Estimates, from a fitted model

For each compound: ML-estimated linear thermal expansion coefficient [ppm/K]; ML-estimated highest optical phonon frequency [cm⁻¹]; ML-estimated melting point [K]; ML-estimated θ_D [K]
BiEuF₇ | 16.5 570 912 245
CsSiBSe₄ | 22.8 700 939 168
Cd₀.₉Pb₀.₁ | 29.9 130 545 142
tribarium diantimonide (Ba₃Sb₂) | 17.7 130 1617 158
barium nitride (Ba₃N₂) | 16.0 440 1203 164
Ag₀.₉₉Pd₀.₀₁ | 19.1 170 1239 227
PtSr₂Se₃O₁₂ | 18.7 880 1050 288
Bi0.75Tl0.25 | 22.4 77 540 97.6
V₂InC | 9.6 650 1934 477
KDyI4 | 29.6 160 884 110
Cu₆Al₀.₉₈Ga₀.₀₂AsC₄ | 13.0 920 1204 336
Cu(FeF4)2 (C2/m) | 14.8 650 971 361
Ir₀.₈₅Rh₀.₁₅ | 6.8 210 2462 416
H₄C₂Cl₅ | 37.1 2400 223 191
Al₀.₉₅Ga₀.₀₅N | 4.0 780 2577 926
Yb8Mo5O22 | 8.6 730 2024 437